solid solution of lanthanum in rhodium at a temperature of 800 K; ML-DFT (r2SCAN); segregation free energy at grain boundaries (ΔF_seg): -1.79 eV
solid solution of barium in tungsten at a temperature of 550 K; ML-DFT (r2SCAN); segregation free energy at grain boundaries (ΔF_seg): -3.08 eV
Hg in W at 400 K; ML-DFT (r2SCAN); segregation free energy at grain boundaries (ΔF_seg): -1.79 eV
I in Ni at 700 K; ML-DFT (r2SCAN); segregation free energy at grain boundaries (ΔF_seg): -1.31 eV
solid solution of strontium in copper at a temperature of 400 K; ML-DFT (r2SCAN); segregation free energy at grain boundaries (ΔF_seg): -2.00 eV
Pd in Au at 900 K; ML-DFT (r2SCAN); segregation free energy at grain boundaries (ΔF_seg): -0.06 eV
solid solution of hydrogen in aluminum at a temperature of 500 K; ML-DFT (r2SCAN); segregation free energy at grain boundaries (ΔF_seg): -0.20 eV
solid solution of vanadium in nickel at a temperature of 750 K; ML-DFT (r2SCAN); segregation free energy at grain boundaries (ΔF_seg): -0.18 eV
solid solution of technetium in copper at a temperature of 650 K; ML-DFT (r2SCAN); segregation free energy at grain boundaries (ΔF_seg): -0.30 eV
solid solution of iridium in platinum at a temperature of 850 K; ML-DFT (r2SCAN); segregation free energy at grain boundaries (ΔF_seg): 0.05 eV
solid solution of beryllium in nickel at a temperature of 450 K; ML-DFT (r2SCAN); segregation free energy at grain boundaries (ΔF_seg): -0.39 eV
solid solution of oxygen in platinum at a temperature of 550 K; ML-DFT (r2SCAN); segregation free energy at grain boundaries (ΔF_seg): -0.53 eV
Te in hcp Co at 500 K; ML-DFT (r2SCAN); segregation free energy at grain boundaries (ΔF_seg): -0.78 eV
Li in Pt at 800 K; ML-DFT (r2SCAN); segregation free energy at grain boundaries (ΔF_seg): 0.03 eV
solid solution of tellurium in iridium at a temperature of 500 K; ML-DFT (r2SCAN); segregation free energy at grain boundaries (ΔF_seg): -1.35 eV
solid solution of gallium in aluminum at a temperature of 850 K; ML-DFT (r2SCAN); segregation free energy at grain boundaries (ΔF_seg): -0.24 eV
solid solution of iodine in tungsten at a temperature of 550 K; ML-DFT (r2SCAN); segregation free energy at grain boundaries (ΔF_seg): -2.37 eV
solid solution of carbon in aluminum at a temperature of 900 K; ML-DFT (r2SCAN); segregation free energy at grain boundaries (ΔF_seg): -0.45 eV
solid solution of tin in gold at a temperature of 550 K; ML-DFT (r2SCAN); segregation free energy at grain boundaries (ΔF_seg): -0.34 eV
Pt in Al at 400 K; ML-DFT (r2SCAN); segregation free energy at grain boundaries (ΔF_seg): -0.58 eV
solid solution of strontium in ruthenium at a temperature of 900 K; ML-DFT (r2SCAN); segregation free energy at grain boundaries (ΔF_seg): -1.63 eV
solid solution of beryllium in aluminum at a temperature of 450 K; ML-DFT (r2SCAN); segregation free energy at grain boundaries (ΔF_seg): -0.38 eV
Cl impurity in HCP Co at T = 450 K; ML-DFT (r2SCAN); segregation free energy at grain boundaries (ΔF_seg): -1.13 eV
solid solution of sulfur in gold at a temperature of 400 K; ML-DFT (r2SCAN); segregation free energy at grain boundaries (ΔF_seg): -0.72 eV